Learned estimates of DFT results for real and hypothetical materials (not simulated directly)

Compound, Symmetry, System, Theory, Remark, Result
Al5Si3Ge6P10, R-3m, -, ML-r2SCAN, without LO-TO splitting, highest optical phonon frequency at Γ 501 cm-1
tetragonal SrMgBeSO4F4, I-4m2, -, ML-r2SCAN+rVV10, -, elastic shear modulus 35 GPa
Se0.57Ge0.34As0.09 glass, -, -, an ML model of a learned potential, -, specific mass 4.3 g/cc
Li0.57Si0.28Zr0.07Na0.08O1.03 glass, -, -, ML-r2SCAN, a learned potential made the glass, static dielectric constant 8
monoclinic TiNi2Si2O8, Pc, -, ML-HSE06, -, high-frequency dielectric constant 3.5
triclinic Nb2CuF12, P-1, -, ML-r2SCAN+U+rVV10, -, elastic shear modulus 15 GPa
Cu2PbP2O7, P42/mnm, "(001) surface, from the bulk band edges", ML-r2SCAN, -, ionization potential (IP) 4.9 eV
triclinic C7H12N2O2, P-1, "antisite oxygen on the hydrogen sublattice, at the chemical potential limit most favorable to the defect", ML-r2SCAN+rVV10 with HSE06 band edges, further charges may be stable, formation energy ΔEf with the Fermi level at the center of the bandgap 1.7 eV
LiCdAlS3, Cm, (010) surface, ML-r2SCAN, -, ionization potential (IP) 6.5 eV
monoclinic HfLi2Sr2SiS7, P2_1, (001) face, ML-r2SCAN, -, ionization potential (IP) 5.6 eV
tetragonal Al2InMg, P4mm, (112) face, ML-r2SCAN, -, surface energy σ 0.6 J m⁻²
cubic RuFeBa2O6, Fm-3m, T = 300 K, ML-r2SCAN+U, -, monoisotopic lattice thermal conductivity 6 W/mK